Estimates for ideal, clean interfaces

Within surrogate r2SCAN+rVV10, Ni(111) deposited on ZrTe(10-10) is found to have a work per unit area to separate the interface into two free surfaces of 1.73 J m-2.

Within surrogate r2SCAN+rVV10, PrMg2(100) deposited on Cs2GeF6(110) (remark: this method failed a lab check: work of separation) is found to have a work per unit area to separate the interface into two free surfaces of 1.05 J m-2.

Within surrogate r2SCAN+rVV10, TaB2(10-11) deposited on BeO2H2(001) (remark: this method failed a lab check: work of separation) is found to have a work per unit area to separate the interface into two free surfaces of 0.78 J m-2.

I-4 BAsO4(100) on I4/mmm PbF4(001) was studied in surrogate r2SCAN+rVV10, where its work per unit area to separate the interface into two free surfaces equals 0.17 J m-2.

TiSe(10-10) deposited on Ag(110) was studied in surrogate r2SCAN+rVV10, where its work per unit area to separate the interface into two free surfaces equals 0.96 J m-2.

Within surrogate r2SCAN+rVV10, Bi(01-15) deposited on TiO2(100) [P42/mnm] (remark: this method failed a lab check: work of separation) is found to have a work per unit area to separate the interface into two free surfaces of 0.3 J m-2.

Within surrogate r2SCAN+rVV10, cubic La(110) deposited on MoC(10-10) is found to have a work per unit area to separate the interface into two free surfaces of 3.61 J m-2.

Ta(110) deposited on BaSrTi2O6(100) [perovskite (110)] was studied in surrogate r2SCAN+rVV10 (remark: this method failed a lab check: work of separation), where its work per unit area to separate the interface into two free surfaces equals 2.24 J m-2.

Nb3Ge(110) deposited on GeS(001) was studied in surrogate r2SCAN+rVV10 (remark: this method failed a lab check: work of separation), where its work per unit area to separate the interface into two free surfaces equals 3.63 J m-2.

Ni(110) deposited on rhombohedral Ga2O3(01-12) was studied in surrogate r2SCAN+rVV10 (remark: this method failed a lab check: work of separation), where its work per unit area to separate the interface into two free surfaces equals 1.88 J m-2.

Within surrogate r2SCAN+rVV10, A15 W(100) deposited on NiSb2(110) is found to have a work per unit area to separate the interface into two free surfaces of 3.75 J m-2.

Fe2B(001) deposited on K2PtCl4(001) was studied in surrogate r2SCAN+rVV10 (remark: this method failed a lab check: work of separation), where its work per unit area to separate the interface into two free surfaces equals 0.15 J m-2.

Within surrogate r2SCAN+rVV10, Pm-3m LaPb3(100) on Fm-3m LaMg3(100) is found to have a work per unit area to separate the interface into two free surfaces of 1.65 J m-2.

Within surrogate r2SCAN+rVV10, CuAl(10-1) deposited on SrCaGe(001) (remark: this method failed a lab check: work of separation) is found to have a work per unit area to separate the interface into two free surfaces of 1.74 J m-2.

CdBr2(0001) deposited on Mg2NF(100) was studied in surrogate r2SCAN+rVV10, where its work per unit area to separate the interface into two free surfaces equals 0.35 J m-2.

Tl(0001) in contact with PtSi(111) (MnP type) was studied in surrogate r2SCAN+rVV10 (remark: this method has passed no lab check, and failed one on pairs that react), where its reversible work per unit area to separate the interface into two free surfaces equals 1.44 J m-2.

Within surrogate r2SCAN+rVV10, P4/mmm SrNb4O6(001) on R-3 CaPtF6(11-20) (remark: this method failed a lab check: work of separation) is found to have a work per unit area to separate the interface into two free surfaces of 3.28 J m-2.

Within surrogate r2SCAN+rVV10, Ni3Si(110) deposited on Pd2B(110) is found to have a work per unit area to separate the interface into two free surfaces of 3.94 J m-2.

FeNi3(111) deposited on NbPd3(112) was studied in surrogate r2SCAN+rVV10, where its work per unit area to separate the interface into two free surfaces equals 4.2 J m-2.

Cmcm YGe(001) on Im-3m K(100) was studied in surrogate r2SCAN+rVV10, where its work per unit area to separate the interface into two free surfaces equals 0.62 J m-2.

ZrTe(10-10) deposited on Cd(10-10) was studied in surrogate r2SCAN+rVV10, where its work per unit area to separate the interface into two free surfaces equals 0.63 J m-2.

Within surrogate r2SCAN+rVV10, TaN(10-11) [P-6m2] deposited on CrO2(100) is found to have a work per unit area to separate the interface into two free surfaces of 3.87 J m-2.

Within surrogate r2SCAN+rVV10, BaNb4O6(001) deposited on Ba4Sb2O(001) (remark: this method failed a lab check: work of separation) is found to have a work per unit area to separate the interface into two free surfaces of 0.92 J m-2.

Within surrogate r2SCAN+rVV10, Sr(001) in contact with CoSi(110) (FeSi type) (remark: this method has passed no lab check, and failed one on pairs that react) is found to have a reversible work per unit area to separate the interface into two free surfaces of 1.94 J m-2.